Fe₁₅Ge₈O₃₆ in P-1 by ML-r2SCAN+U => estimated band gap 0.78 eV